- CuSn2O5 (space group Cmcm): ML-r²SCAN electronic permittivity 4.5
- B4CdV3F16 (space group Imm2), (100)-oriented surface: ML-r²SCAN+U ionization potential 5.1 eV
- Ga–Ge–Te–S glass (18 at.% Ga, 44 at.% Ge, 15 at.% Te and 23 at.% S): ML-r²SCAN+D3 (remark: a learned potential made the glass) estimated gap without tail states 1.4 eV
- BaIr5Sn3 (space group Cmcm), (001)-oriented surface: ML-BEEF-vdW, on RPBE's structures adsorption energy of O by BEEF-vdW 0.0 eV
- junction between AgSbO3 and SrxPb1−xTiO3 (x = 0.5) grown on CaHfO3(001): an ML model of a dielectric-dependent hybrid + SOC (remark: this method failed a lab check) electron barrier from the first layer into the second 1.9 eV
- cesium hexafluoroaurate (CsAuF6) (space group R-3), antisite fluorine on the gold sublattice (F_{Au}), growth conditions giving the lowest defect formation energy: ML-r²SCAN with HSE06 band edges (remark: further charges may be stable) formation energy with Fermi level in mid gap 4.7 eV
- Tl(0001)/Al-terminated Ta2AlC(0001): ML-r²SCAN+rVV10 (remark: this method failed a lab check) work of separation 1.5 J/m²
- Mg3PN (space group P4/mbm), N on P's site: ML-HSE (remark: further charges may be stable) transition level above valence band (+1/0) 0.0 eV
- BaYAgTe2S (space group Cmcm): ML-r²SCAN and r²SCAN+rVV10 electronic permittivity 7.5
- Cu2BeSiS4 (space group I-42m), aluminum-for-silicon substitution (Al_{Si}): ML-r²SCAN with HSE06 band edges (remark: further charges may be stable) transition level above valence band (0/-1) 0.2 eV
- NaTl3In2Cl6 (space group C2/m), (131) surface: ML-r²SCAN+rVV10 surface energy 0.2 J/m²
- monolayer Sb2Te3 on Mg(10-10): ML-r²SCAN+rVV10 unrelaxed work of separation 0.8 J/m²
- KCa2W2ReO12 (space group C2/c): ML-HSE electronic permittivity 3.3
- SrAuScS3 (space group P4mm): ML-r²SCAN estimated band gap 0.6 eV
- KNbFe4Te2S6 (space group R32), (01-12)-oriented surface, from the bulk band edges: ML-HSE ionization potential 5.7 eV
- Ag(111)/LiYF4(101): ML-r²SCAN+rVV10 with HSE06 band edges electron barrier 4.2 eV